compound & theory & interface energy [J/m2] \\
\hline
film of TaC on InGaP2(110) & ML-r2SCAN & 1.01 \\
film of V3Ge on GaN(10-10) & ML-r2SCAN & 1.52 \\
film of ScZn on CdSe(000-1) & ML-r2SCAN & -1.13 \\
film of ScIr2 on AlGaSb2(110) & ML-r2SCAN & 0.35 \\
film of NbPtSi on InGaP2(001) & ML-r2SCAN & 1.02 \\
film of ZrSi2 on InGaAs2(110) & ML-r2SCAN & 0.43 \\
Ag3Sn on AlN(0001) & ML-r2SCAN & 1.87 \\
Cu2As on CdTe(110) & ML-r2SCAN & 0.48 \\
film of Nb4N5 on AlGaSb2(001) & ML-r2SCAN & 1.25 \\
film of BaGe on SiGe(100) & ML-r2SCAN & 0.35 \\
ScAl3 on AlGaSb2(001) & ML-r2SCAN & 0.79 \\
film of AuCu on InGaAs2(001) & ML-r2SCAN & 0.70 \\
film of HfNi2Ga on ZnTe(110) & ML-r2SCAN & 0.65 \\
film of NbIr on BeTe(001) & ML-r2SCAN & 1.23 \\
film of Pt7Cu on AlGaN2(0001) & ML-r2SCAN & 0.39 \\
film of Li on AlSb(110) & ML-r2SCAN & -2.26 \\